Surrogate-model predictions for known or invented materials.

Calculations on C replacing N in chalcopyrite GaAlN2 with ML-r2SCAN with HSE06 band edges (remark: further charges may be stable) yield a (0/-) acceptor level above the valence band of 1.6 eV. With ML-HSE06 hybrid DFT, we obtain for Mg4Se3S [Pmm2] an ion-clamped dielectric constant of 4.1. Calculations on the (001) surface of Cs2UTe2O10 [C2/m] (from the bulk band edges) with ML-r2SCAN meta-GGA yield an ionization energy of 5.4 eV. With ML-r2SCAN+rVV10, we obtain for a (10-1) slab of TiAuP [Pm, no. 6] a vacuum work function of 4.6 eV. Calculations on La4Rh3 on top of InGaP2(001) with ML-r2SCAN meta-GGA yield a specific interface energy γ_i of -1.5 J/m^2. With ML-r2SCAN and PBEsol+U, we obtain for SrCr4GaNiS9 [Pmc2_1, no. 26] an ion-clamped dielectric constant of 11. Calculations on a (10-10) slab of Pt3Au4 [R-3, no. 148] with ML-r2SCAN meta-GGA yield a vacuum work function of 5.4 eV. Calculations on Nb4W4Mo3 [C2/m, no. 12] with ML-r2SCAN meta-GGA yield an enthalpy of formation of -0.1 eV per atom. Calculations on LaZn on top of Si(001), with Te segregation with ML-r2SCAN meta-GGA yield a specific interface energy γ_i of -0.7 J/m^2. Calculations on CaYO2 [R-3m, no. 166] with ML-r2SCAN meta-GGA yield an intraband plasma frequency of 4.6 eV. Calculations on bilayer Sc2S with ML-r2SCAN+rVV10 (remark: this method failed a lab check) yield a separation work of 0.40 J/m^2. Calculations on HfNi2Ga on GaN(000-1) with ML-r2SCAN with HSE06 band edges (remark: this method failed a lab check) yield an electron barrier height of 1.1 eV. With ML-r2SCAN meta-GGA, we obtain for Cr3CoN [Pm-3m, no. 221] an enthalpy of formation of -0.2 eV per atom. With ML-r2SCAN+rVV10, we obtain for a (102) slab of CrSeCl [Pmmn, no. 59] (from the bulk band edges) an ionization energy of 6.2 eV. With ML-r2SCAN meta-GGA, we obtain for the AuRu/Al2O3 interface (remark: a learned potential made the glass; this method failed a lab check) an effective metal work function of 4.8 eV. With ML-HSE06 hybrid DFT, we obtain for Hg3HfSe2F6 [P-3m1, no. 164] an estimated energy gap of 4.4 eV. Calculations on Th2IrCd [Fm-3m, no. 225] with ML-r2SCAN meta-GGA yield a resistivity ρ at 300 K of 37 μΩ cm. Calculations on Sn on Cd's site in CdSnO3 [R-3] with ML-DD-RSH-CAM (remark: further charges may be stable) yield a (+/0) donor level above the valence band of 3.9 eV. With ML-HSE06 hybrid DFT, we obtain for Hf2Pt2InBi [I-42d, no. 122] an estimated energy gap of 0.9 eV. Calculations on a (010) slab of Sm2Rh2CuGe3 [Amm2, no. 38] with ML-r2SCAN meta-GGA yield a vacuum work function of 3.9 eV. Calculations on a (010) slab of La36W5SbO72 [P-1, no. 2] with ML-r2SCAN meta-GGA yield a r2SCAN-calculated sulfur adsorption energy ΔE_S of -0.8 eV. With ML-HSE06 on a learned potential's paths, we obtain for migration of the Ba vacancy in BaMn2N2 [I4/mmm, no. 139] (ion charge: 2, path: the easiest) a migration energy barrier of 1.2 eV. With ML-r2SCAN meta-GGA, we obtain for Sb5Ag3 [Amm2] an intraband plasma frequency of 5.0 eV. With ML-DD-RSH-CAM, we obtain for N replacing O in MgSn(BO3)2 [R-3, no. 148] (remark: further charges may be stable) a (+/0) donor level above the valence band of 2.9 eV.